Surrogate-model predictions for materials that may not exist (not simulated directly):

Within ML-r²SCAN, a-SiYLaOxNy (Si:Y:La = 51:25:24, O:N = 71:29) (remark: a learned potential made the glass) is found to have an E_form of -2.78 eV atom⁻¹. Within ML-r²SCAN, CuFeCr4S8 (space group F-43m) is found to have an average linear thermal expansivity at T = 300 K of 8.1 ppm/K. Zn3RuSe8 (space group R-3) was studied in ML-r²SCAN, where its high-frequency relative permittivity equals 13.2. Within ML-r²SCAN+U, CaMoO₄ (space group P2₁/c) is found to have an incompressibility of 51.4 GPa.